Estimates from a network trained on simulations for real and hypothetical materials

* TaO2H (space group R3m): ML-HSE06, on the structure from r²SCAN+U, of the electrons alone, at long wavelengths refractive index anisotropy (Δn) 0.174
* In2AlHf6 (space group P-62m): ML-r2SCAN ρλ product along the least favorable axis 53 ×10⁻¹⁶ Ω m²
* AgFeNi2F8 (space group C2/m): ML-r²SCAN+U vib. free energy (600 K) -96 meV atom⁻¹
* ScCs2IF6 (space group C2/c): ML-r²SCAN+U shifted to the HSE06 gap Abbe number 43.9